Estimates, from a fitted model

compound | ML-estimated bulk modulus [GPa]
GdNb2Te5 = 55
NiO0.2S0.8 = 114
KEuFe4P4 = 65
TiCuNb = 144
MnF12 = 9.9
Tm2Ir2S7 (space group Fd-3m) = 110
GdNi3B = 146
Ni3As = 177
Sc6N5 = 191
Sr5S4Ru2O17 = 74
DyGe2Pt2C = 157
P2Ni2Se7 = 31.0
Mn3Ir2Pd2WO16 = 212
Mg0.997Ga1.998Cr0.002Zn0.003O4 = 187
EuWO4F = 102
Mg3Al2Si6O18 = 158
CeAl8Sb4 = 62
Y0.15Gd0.85Pd3B0.35 (space group Pm-3m) = 147
TbVSe4 = 53
Ga2Ag6S3O12 = 53
Sc2SeO2 (space group P-3m1) = 129
Tb2Si2S7 = 54
CsKMoAs2O9 = 32.8
NdFeAsO0.92F0.08 = 96